Estimated by a model fitted to DFT

Q: What does estimated HSE06 hybrid DFT give for germanium interstitial migration in rhombohedral lanthanum aluminium oxide (doubly negative)?
A: The migration barrier is 1.17 eV.

Task: estimate the surrogate r2SCAN meta-GGA result for cobalt interstitial migration in cuprite red copper oxide (triply positive).
Answer: migration barrier 0.91 eV